Q: What does ML-r2SCAN with HSE06's shift give for melt-quenched amorphous Si-Mg-B-O-N (cation ratio Si:Mg:B = 43:36:21, N/(N+O) = 0.23) (remark: a learned potential made the glass; this method failed a lab check)?
A: The estimated band gap energy by the Tauc method is 5.53 eV.

Q: What does ML-r2SCAN+U give for the (001) surface of Na2MnV2O7 (space group P-1) (from the bulk band edges)?
A: The VBM depth below vacuum is 4.35 eV.

Q: What does ML-DFT (r2SCAN) give for Ba2Th2Ni4Sn6Pt (space group P4/mmm)?
A: The bulk modulus B is 78 GPa.

Q: What does ML-r2SCAN+rVV10 with HSE06 band edges give for a Pm-3m MgPd(100)/R-3c Fe2O3(0001) Schottky contact (remark: this method failed a lab check)?
A: The n-type barrier height is 0.98 eV.

Task: estimate the ML-DFT (r2SCAN) result for Mn4Ga8Co3Rh (space group C2/m).
Answer: bulk modulus B 121 GPa

Task: estimate the ML-DFT (r2SCAN) result for NdInO3 (space group Cmc21).
Answer: formation energy -2.70 eV/atom

Task: estimate the ML-DFT (r2SCAN) result for BeAl4S7 (space group Pmn2_1).
Answer: shear modulus 25.0 GPa

Task: estimate the ML-DFT (r2SCAN) result for the Rh_Ti–Ti_Rh double antisite in Ti5RhBi2 (space group I4/mmm) (charge: 0).
Answer: close anti-site pair energy 0.74 eV

Q: What does ML-DFT (r2SCAN) give for Ni alloyed with H (T = 700 K)?
A: The GB segregation free energy is -0.27 eV.

Q: What does ML-r2SCAN+U give for La4Gd7TiCu4O24 (space group Pc)?
A: The average electron effective mass is 3.0 m_e.

Task: estimate the ML-HSE06 + spin-orbit coupling result for Al0.1875Ga0.8125Sb/In0.6875Al0.3125As, coherently strained to (001)-oriented InP (remark: this method failed a lab check).
Answer: valence band lineup (first layer measured from the second layer) 0.91 eV

Task: estimate the ML-hybrid DFT (HSE06) result for amorphous As89Al11 oxynitride with 35% N (remark: a learned potential made the glass).
Answer: estimated bandgap with tail states 3.29 eV

Task: estimate the ML model of a learned potential result for melt-quenched amorphous Ga–Si–Sb–Se (48 at.% Ga, 6 at.% Si, 4 at.% Sb and 42 at.% Se).
Answer: ρ_mass 4.61 g/cm³

Task: estimate the ML-r2SCAN with hybrid band edges result for amorphous Hf0.6B0.4O1.8 on InGaAs2 (remark: a learned potential made the glass; this method failed a lab check).
Answer: conduction band lineup (insulator measured from the semiconductor) 3.37 eV

Task: estimate the ML-RPBE result for the (118) surface of HfVAlGa5 (space group I4/mmm).
Answer: adsorption energy of atomic hydrogen at the GGA-RPBE level -0.28 eV

Task: estimate the ML-RPBE result for the (101) surface of Eu2Cu6P5 (space group I4/mmm).
Answer: ΔE_CO* (RPBE) -0.67 eV

Q: What does ML-r2SCAN+rVV10 give for the (0001) surface of Tl2CaO2 (space group R-3m)?
A: The VBM depth below vacuum is 5.05 eV.

Task: estimate the ML-DFT (r2SCAN) result for the (101) surface of Sc3AgGe (space group Pnma).
Answer: surface energy σ 1.30 J/m^2

Task: estimate the ML-DFT (r2SCAN) result for a neutral N vacancy in Mg30Mo2W3Se5N40 (space group P1) (nitrogen chemical potential at its upper limit).
Answer: E_f 0.11 eV

Task: estimate the ML-r2SCAN+rVV10 with HSE06 band edges result for a Pm-3m BaMoO3(100)/F-43m GaAs(110) Schottky contact, fit 4 (remark: this method failed a lab check).
Answer: n-type barrier height 0.69 eV

Q: What does ML-DFT (r2SCAN) give for Zn and Ge on each other's sites in CoZnGe (space group P42/mmc) (charge: 0)?
A: The close anti-site pair energy is 0.50 eV.

Task: estimate the ML-r2SCAN+rVV10 result for amorphous La37Si30Y21Hf12 oxide (remark: a learned potential made the glass).
Answer: mass density ρm 5.46 g/cm³

Task: estimate the ML-DFT (r2SCAN) result for ScZr4Au5 (space group P4/mmm).
Answer: estimated band-gap energy 0.00 eV

Q: What does ML-DD-RSH-CAM give for an O vacancy in K5NbO5 (space group Pbcm) (remark: further charges may be stable)?
A: The ε(+1/0) − Ev is 4.91 eV.

Q: What does ML-DFT (r2SCAN) give for CoIr on amorphous ZrO2 with 4.5 O/nm² between them (remark: a learned potential made the glass)?
A: The work of separation W_sep without relaxation is 2.37 J/m^2.

Q: What does ML-DFT (r2SCAN) give for the interface between crystalline AlTc and ZrO2 (remark: a learned potential made the glass)?
A: The work of separation W_sep without relaxation is 2.59 J/m^2.

Task: estimate the ML-DFT (r2SCAN) result for TaSbO4 (space group Cmc2_1) (temperature: 300).
Answer: isotope-pure κph at T = 300 K, averaged over directions (BTE, r2SCAN) 2.72 W/m·K

Task: estimate the ML-HSEsol result for Rb2Pu3TlTe6 (space group Cm).
Answer: formation energy -1.30 eV/atom

Q: What does ML-hybrid DFT (HSE06) give for Li on Zn's site in Cu2ZnSiS4 (space group Pc) (remark: further charges may be stable)?
A: The ε(0/-1) − Ev is 0.15 eV.

Task: estimate the ML-hybrid DFT (HSE06) result for Ca2MgTcN6 (space group Fm-3m).
Answer: estimated band-gap energy 0.00 eV

Q: What does ML-r2SCAN+rVV10 with HSE06 band edges give for Pnma LaCrO3(110) on Pnma Sb2S3(100)?
A: The valence band lineup (film measured from the substrate) is -0.80 eV.

Q: What does ML-DFT (r2SCAN) give for a neutral P vacancy in Mg2CuZn2P3 (space group P6_3/mmc) (phosphorus chemical potential at its upper limit)?
A: The E_f is 2.63 eV.